Surrogate-model predictions

Zr_La-Li_i in A-La2O3 was studied in ML-HSE (remark: shallow levels aren't counted), where its transition level below conduction band (+2/0) equals 0.63 eV. Within surrogate HSE, Ge on Ga's site next to interstitial Co in beta-Ga2O3 (space group C2/m) (remark: shallow levels aren't counted) is found to have a transition level below conduction band (+2/0) of 0.14 eV. P on O's site next to Zr on Hf's site in monoclinic HfO2 (space group P21/c) was studied in ML-predicted HSE (remark: shallow levels aren't counted), where its transition level below conduction band (+1/-1) equals 3.23 eV. Ti on Si's site next to vanadium (V, which isn't a vacancy) on Si's site in 4H-SiC (space group P63mc) was studied in ML-HSE (remark: shallow levels aren't counted), where its transition level below conduction band (+1/0) equals 2.08 eV. Within ML-estimated HSE, C_Si-Sc_Si in β-Si3N4 (space group P63/m) (remark: shallow levels aren't counted) is found to have a transition level below conduction band (0/-1) of 4.45 eV. Mo_Ga-Na_Ga in zincblende GaSb was studied in surrogate HSE (remark: shallow levels aren't counted), where its transition level below conduction band (0/-1) equals 0.7 eV. Within surrogate HSE, Ge_Sr-Na_Sr in antiferrodistortive TiSrO3 (remark: shallow levels aren't counted) is found to have a transition level below conduction band (+1/-1) of 1.05 eV. Within ML-HSE, C on Si's site next to interstitial Be in diamond cubic Si (space group Fd-3m) (remark: shallow levels aren't counted) is found to have a transition level below conduction band (+1/0) of 0.83 eV.